Estimates from a network trained on simulations for real and hypothetical materials (not simulated directly):

ML-DFT (r2SCAN) run on tetragonal Mn5GePd2(100) surface (space group I4/mcm, No. 140) finished: E_vac − E_F = 4.15 eV
ML-DFT (PBEsol) run on cubic Ag7Ge(100) surface (space group Fm-3m, No. 225) finished: E_vac − E_F = 4.42 eV